ML-r²SCAN+U gives manganese vanadium oxide (MnV3O6) (P1, #1) a predicted energy band gap of 0.52 eV.
ML-r2SCAN predicts that calcium indium germanide (Ca4In3Ge) (P4/mmm, #123) has an unscreened plasma frequency of 5.70 eV.
ML-r²SCAN+rVV10 predicts that the (101) surface of rubidium pentasulfide (P212121, #19) (from the bulk band edges) has an IP of 4.44 eV.
ML-r²SCAN+rVV10 predicts that the (211) surface of calcium hydroxide (P21/c, #14) has a surface formation energy of 0.69 J/m2.
ML-r2SCAN gives the Zr3Mn/amorphous ZrO2 interface (remark: a learned potential made the glass; this method failed a lab check) an effective gate work function φ_m,eff of 3.70 eV.
ML-r2SCAN gives amorphous SiO2/HfO2 with a mixed-oxide dipole layer (75% Ag, 25% P) (remark: a learned potential made the glass; this method failed a lab check; the HfO2 is largely crystalline) a ΔV_th of -0.903 V.
ML-r2SCAN gives a Sc5Si3/GaSb(110) stack an areal energy density of the interface of 0.05 J/m2.
ML-r²SCANh gives CuC2O2N2 (R3c, #161) a static dielectric constant of 5.01.